Machine-learning estimates, not calculations

Calculations on Ba on the Ga site paired with a missing Ga atom in GaP with estimated DFT-HSE06 (remark: shallow levels aren't counted) yield a transition level above valence band (+1/0) of 0.33 eV.

Calculations on Sn on Al's site next to W on Al's site in α-Al2O3 (R-3c) with surrogate DFT-HSE06 (remark: shallow levels aren't counted) yield a transition level above valence band (+2/+1) of 4.75 eV.

Calculations on a missing Hf atom paired with Li in an interstitial position in HfO₂ (Pca2₁, orthorhombic) with ML-DFT-HSE06 (remark: shallow levels aren't counted) yield a transition level above valence band (0/-1) of 1.46 eV.

With ML-DFT-HSE06, we obtain for Sc on the C site paired with Te on the Si site in 4H-SiC (remark: shallow levels aren't counted) a transition level above valence band (+3/+2) of 0.31 eV.

With estimated DFT-HSE06, we obtain for Cu in an interstitial position paired with vanadium in an interstitial position in Si (remark: shallow levels aren't counted) a transition level above valence band (+1/0) of 0.69 eV.

With ML-DFT-HSE06, we obtain for substitutional Al paired with substitutional Zn in cubic diamond (C) (remark: shallow levels aren't counted) a transition level above valence band (+1/0) of 0.57 eV.